{"formula": "bilayer Pb3As2Te6", "xc": "ML-r²SCAN+rVV10", "remark": "this method failed a lab check", "work of separation [J/m²]": 0.349}
{"formula": "bilayer CaAgP2Se6", "xc": "ML-r²SCAN+rVV10", "remark": "this method failed a lab check", "work of separation [J/m²]": 0.255}
{"formula": "bilayer Nb2Te3", "xc": "ML-r²SCAN+rVV10", "remark": "this method failed a lab check", "work of separation [J/m²]": 0.369}
{"formula": "bilayer CoTe", "xc": "ML-r²SCAN+rVV10", "remark": "this method failed a lab check", "work of separation [J/m²]": 0.368}
{"formula": "bilayer CoI2", "xc": "ML-r²SCAN+rVV10", "remark": "this method failed a lab check", "work of separation [J/m²]": 0.217}
{"formula": "bilayer CdPb2O2Br2", "xc": "ML-r²SCAN+rVV10", "remark": "this method failed a lab check", "work of separation [J/m²]": 0.312}
{"formula": "bilayer CdAlGaS4", "xc": "ML-r²SCAN+rVV10", "remark": "this method failed a lab check", "work of separation [J/m²]": 0.278}
{"formula": "bilayer CoNiTe4", "xc": "ML-r²SCAN+rVV10", "remark": "this method failed a lab check", "work of separation [J/m²]": 0.713}